Li3In3SiTe4Se4 (space group P-4) | ML-r2SCAN | electronic permittivity by r2SCAN: 6.18
La4PtTe3 (space group Cmmm), (100) surface | ML-r2SCAN | surface energy: 0.58 J/m²
(310) TlBa2NbO6 surface (space group I4/m) | ML-r2SCAN | ionization potential: 5.77 eV
AlIrVO6 (space group P-31c) | ML-r²SCAN+U (remark: without LO-TO splitting) | highest zone-center phonon frequency: 752 cm⁻¹